These calculated values have been blurred a little, so none is exact

At the approximate HSE06 level, a single Ti atom replacing Hf adjacent to a vacancy left by a missing Hf atom in ferroelectric orthorhombic HfO2 (remark: Ti_Hf–v_Hf(-5) may not be converged; Ti_Hf–v_Hf can rearrange into a lower defect; v_Hf(-4) may not be converged; v_Hf can rearrange into a lower defect) shows a binding energy (positive if they attract) (Ti_Hf(-1) + v_Hf(-4) → Ti_Hf–v_Hf(-5)) of -0.4 eV.
At the approximate HSE06 level, the nearest-neighbour configuration of an empty As lattice site and Ga occupying one As site in zinc-blende GaAs (remark: Ga_As–v_As can rearrange into a lower defect; v_As can rearrange into a lower defect) shows a neutral binding energy of 1.34 eV.
According to approximate HSE06, the Be_Al-V_As complex in zinc-blende AlAs has a thermodynamic 0/-1 level above the valence band of 1.81 eV.
According to approximate HSE06, a nearest-neighbor pair of a B atom occupying a C site and a B atom occupying a C site in 3C-SiC has a charge-conserving binding energy for B_C(-1) + B_C(-1) → B_C–B_C(-2) of -0.32 eV.
At the approximate HSE06 level, a Be atom occupying a C site paired with a vacant C site in diamond shows a binding energy (positive if they attract) (Be_C(0) + v_C(0) → Be_C–v_C(0)) of 5.67 eV.
At the approximate r2SCAN level, W in interstitial configuration in charge state +2 in BN (F-43m) (zinc-blende) shows a migration barrier (in all three dimensions) of 2.22 eV.
According to approximate HSE06, Na replacing a Sn atom next to a vacancy on the Sn site in α-SnO has a binding energy in the neutral charge state of -0.03 eV.
According to approximate HSE06, the nearest-neighbour configuration of F on the O sublattice and one F atom in place of a host O atom in θ-Al2O3 has a pair binding energy at total charge 0 of 1.1 eV.
According to approximate HSE06, the nearest-neighbour pair of the Li-on-Ga substitution and Mn substituting for Ga in wurtzite GaN has a transition level above valence band (0/-1) of 1.13 eV.
At the approximate HSE06 level, a nearest-neighbor pair of silicon on the gallium site and an iron atom occupying a gallium site in β-Ga2O3 shows a binding energy of the +1 complex of -0.23 eV.
According to approximate HSE06, Ga at a site normally held by Zn and Li on the Zn sublattice side by side in wurtzite ZnO (remark: Li_Zn probably holds its hole too weakly here) has a binding energy (positive if they attract) (Ga_Zn(+1) + Li_Zn(-1) → Ga_Zn–Li_Zn(0)) of 0.71 eV.
At the approximate r2SCAN level, the interstitial W atom in the +2 charge state in Cu2O (Pn-3m) (cuprite) (remark: At the lowest form or the saddle a carrier is only weakly bound, and spreads over much of the supercell; The lowest form's or the saddle's largest moves, in the smaller cell and then in HSE06, add up to over 0.8 Å, so HSE06's value is less sure) shows a migration energy (in all three dimensions) of 1.25 eV.
According to approximate HSE06, Be_Ga bound to a nearest-neighbour Ga vacancy in the -4 charge state in GaP (zinc-blende) (remark: The guest and the vacancy have formal charges of one sign, so they may repel, and be kept together only by the definition) has a migration barrier (in all three dimensions) of 2.44 eV.
At the approximate HSE06 level, Li substituting for Al paired with a vacant N site at nearest-neighbour distance in wurtzite AlN (P63mc) shows a binding energy (positive if they attract) (between neutral defects) of 5.15 eV.
According to approximate HSE06, Ca on Y's site next to a vacancy of O in cubic Y2O3 (Ia-3) (remark: the host may rearrange around Ca_Y(+1)) has a binding energy (positive if they attract) (Fermi level at the host's own trapped hole's level) of 0.13 eV.
According to approximate HSE06, Cl on O's site next to Hf on Zr's site in baddeleyite (ZrO2) has a thermodynamic 0/-1 level above the valence band of 5.34 eV.